Estimates, from a fitted model

For each compound: ML-estimated Debye temperature [kelvins]; ML-estimated bulk modulus [GPa]; ML-estimated formation enthalpy [eV/atom]; ML-estimated total thermal conductivity [W/(m K)]; ML-estimated isotropic shear modulus [GPa]
LiYS2 = 353, 50.0, -2.1, 3.29, 30.9
TaNi1.91Cu0.06 = 350, 206, -0.26, 30.3, 82
In3Rh2Sc3 = 280, 102, -0.76, 18.9, 42.0
BiSbTe = 162, 42.2, -0.13, 0.79, 19.6
FeRuSb = 312, 155, -0.09, 11.0, 63
CoFe2 = 472, 171, -0.08, 111, 81
CaGeNi2 = 311, 79, -0.47, 34.0, 39.2
C2GaTi3 MAX phase = 700, 174, -0.9, 29.9, 127
Co2Pd2Y = 286, 130, -0.41, 28.7, 47.4
Ag4Pd3Sb16 = 190, 74, -0.16, 12.7, 22.0
Mn4Nb3Ni6Sb8Zn3 = 278, 97, -0.32, 5.4, 47.5
As2GeMg = 296, 63, -0.34, 8.4, 27.4
Ga4N = 320, 77, -0.11, 14.4, 48.5
As3Mn = 318, 66, -0.18, 4.17, 46.0
Co4RuSc3 = 378, 145, -0.39, 25.7, 53
MgNiSb = 349, 91, -0.41, 59, 43.9
Fe0.03Ag0.97 = 221, 104, 0.05, 180, 29.8
Ir2Si2Ta (#9) = 265, 242, -0.68, 13.2, 85
In5Pt3 = 233, 125, -0.55, 58, 45.7
HgS2Ta = 161, 54, -0.9, 7.4, 22.9
As4BeGeSr2Zn = 293, 54, -0.69, 1.70, 35.3
Al2BaNi2 = 272, 56, -0.41, 17.7, 29.1
CMo2NdSi2 = 417, 164, -0.51, 15.2, 96
Nb0.83W0.17 = 279, 188, -0.02, 55, 45.6